Rough figures, taken from calculations and perturbed at random

Formula  Symmetry  System  Functional  Result
baddeleyite-type HfO2  -  Y_Hf-Zr_Hf complex  approximate HSE06  binding energy with the Fermi level at mid-gap 0.19 eV
4H-SiC  P6₃mc  pair made of a vanadium-for-Si substitution and a Cl-for-C substitution  approximate HSE  pairing energy (isolated defects minus complex) for (Cl_C-vanadium_Si)²⁺ formed from Cl_C²⁺ + vanadium_Si⁰ 2 eV